Rough figures, taken from calculations and perturbed at random

formula  case  functional  energy lowering upon pairing, Se_Si(0) + H_i(+1) → Se_Si–H_i(+1) [eV]
diamond cubic Si  H interstitial as a nearest neighbour of Se at a site normally held by Si  approximate HSE06  1.72